Approximate values from a learned model (not simulated directly)

Compound & Functional & Remark & Result \\
\hline
amorphous Si49B32Ca13Al6 oxide & ML-r2SCAN+rVV10 & a learned potential made the glass & density 2.31 g/cm³ \\
CoAl(110) on K-ended KMgF3(001) (cubic perovskite structure) & ML-r2SCAN+rVV10 & this method failed a lab check & work of separation 0.27 J/m² \\